Estimates for ideal, clean interfaces

compound & theory & remark & result \\
\hline
Chevrel-phase Mo$_3$Te$_4$(01$\bar{1}$2) on L21 Co$_2$FeAl(110) & surrogate r2SCAN+rVV10 & - & work of separation (WoS) 1.27 J m⁻² \\
rhombohedral RbSmSe$_2$(0001) on zinc-blende AlSb(111)B & surrogate r2SCAN+rVV10 & - & work of separation (WoS) 0.4 J m⁻² \\
R3m NiS(11-20) on Fm-3m PbS(100) & surrogate r2SCAN+rVV10 & this method failed a lab check: work of separation & work of separation (WoS) 0.53 J m⁻² \\
cubic Ir(100) on tetragonal Ta$_5$Ge$_3$(110) & surrogate r2SCAN+rVV10 & - & work of separation (WoS) 6.02 J m⁻² \\
cubic Nb$_3$Pt(110) on antifluorite K$_2$Te(111) & surrogate r2SCAN+rVV10 & this method failed a lab check: work of separation & work of separation (WoS) 0.97 J m⁻² \\
cubic Fe(110) on tetragonal TaO$_2$(100) & surrogate r2SCAN+rVV10 & - & work of separation (WoS) 2.37 J m⁻² \\
cubic HfN(100) on cubic BaF$_2$(111) & surrogate r2SCAN+rVV10 & this method failed a lab check: work of separation & work of separation (WoS) 0.95 J m⁻² \\
Ni(001) in contact with BN(110) (zinc blende type) & surrogate r2SCAN+rVV10 & this method failed its lab check & interfacial cleavage energy 2.33 J m⁻² \\
hexagonal Ta$_4$AlC$_3$(0001) on trigonal CaZn$_2$P$_2$(0001) & surrogate r2SCAN+rVV10 & this method failed a lab check: work of separation & work of separation (WoS) 2.58 J m⁻² \\
monoclinic NbSb$_2$(20$\bar{1}$) on hexagonal Ni$_3$N(10$\bar{1}$1) & surrogate r2SCAN+rVV10 & - & work of separation (WoS) 3.08 J m⁻² \\
hexagonal Zr$_3$Al$_3$C$_5$(0001) on cubic Si(111) & surrogate r2SCAN+rVV10 & this method failed a lab check: work of separation & work of separation (WoS) 2.83 J m⁻² \\
trigonal CaO$_2$H$_2$(0001) on tetragonal Ba$_4$As$_2$O(101) & surrogate r2SCAN+rVV10 & - & work of separation (WoS) 0.55 J m⁻² \\